formula, space group, system, method, remark, result
Y₃Sb₅O₁₂, I4̄3m, -, ML-DD-r2SCANH with spin-orbit coupling, -, estimated VBM–CBM gap 4.90 eV
CaAlTaO5, C2/c, W on Ta's site, ML-r2SCAN with HSE06 band edges, further charges may be stable, (0/1-) acceptor level above the valence band 4.56 eV
ZrNiSiGa, I4̄m2, -, ML-r²SCAN, -, bulk modulus B 145 GPa
"β-Al₀.₂₅In₀.₂₅Ga₁.₅O₃/β-(AlₓGa₁₋ₓ)₂O₃ (x = 0.625), pseudomorphic on β-Al₀.₂₅Ga₁.₇₅O₃(010)", -, -, an ML model of a dielectric-dependent hybrid+SOC, this method failed a lab check, barrier height for holes going from β-Al₀.₂₅In₀.₂₅Ga₁.₅O₃ to β-Al₁.₂₅Ga₀.₇₅O₃ 0.09 eV
I4/mmm TiAl3(101) on P63mc PbI2(0001) [4H polytype], -, -, ML-r2SCAN+rVV10, this method failed a lab check, work of separation 0.51 J/m^2
Zr₃Al₃Co₄Si₄Ru₄, Cmmm, -, ML-GGA-PBEsol, -, ρ(300 K) 26.9 μΩ cm
KNdAl₂Cu₂Te₅S, C2, -, ML-r²SCAN, -, bulk modulus B 31.8 GPa
Sr₃Si₃Ni₂Pd₄, Pmmn, -, ML-r²SCAN, -, ρ(300 K) 30.3 μΩ cm